Estimates, from a fitted model

ML-estimated band gap [electron volts]
Pr<sub>1.5</sub>Y<sub>0.5</sub>O<sub>3</sub> 4.40
SnS<sub>3</sub>Cl<sub>11</sub> 2.91
CdBrH 3.79
Sb<sub>4</sub>S<sub>4.85</sub>Se<sub>0.15</sub>Cl<sub>2</sub> 1.86
BaBiCl5 3.76
Ga<sub>0.75</sub>V<sub>0.25</sub>F<sub>2</sub> 3.87
Pb<sub>0.9</sub>Ba<sub>0.1</sub>TiO<sub>3</sub> 3.61
SnMg<sub>4</sub>Sr<sub>2</sub>As<sub>2</sub>O<sub>5</sub> 1.88
B<sub>2</sub>PAs 1.96
K2LiVS4 2.19
HC<sub>3</sub>Se<sub>3</sub>Cl 2.15
YV<sub>0.1</sub>Cr<sub>0.9</sub>O<sub>4</sub> 1.55
Lu<sub>0.45</sub>Tm<sub>0.55</sub>VO<sub>4</sub> 3.64
BiOBr<sub>0.2</sub>I<sub>0.8</sub> 1.72
Cu<sub>2</sub>CdGeS<sub>1.5</sub>Se<sub>2.5</sub> 1.58
P0.99As0.01O2 6.18
Ga<sub>2.6</sub>CuGeTe<sub>7</sub>Ir<sub>0.4</sub> 0.67
TbB(SbO4)2 3.45
BiGaY<sub>4</sub>S<sub>9</sub> [Aea2, No. 41] 2.02
Mg3SiO5 [P4/nmm] 7.90
W<sub>0.6</sub>Bi<sub>0.4</sub>O<sub>3</sub> 2.33
Ba<sub>3</sub>BeTe<sub>4</sub> [F-43m, No. 216] 2.45
Mg3Nb2Se9 1.33
BiGaSe<sub>3</sub> 1.26